Approximate values from a learned model for known or invented materials

tetragonal NbVMoPt (P4mm, #99)
functional: ML-DFT-r2SCAN
compression modulus: 223 GPa

cubic MoPt7 (Fm-3m, #225)
functional: ML-DFT-r2SCAN
resistivity ρ at 300 K: 30.3 μΩ cm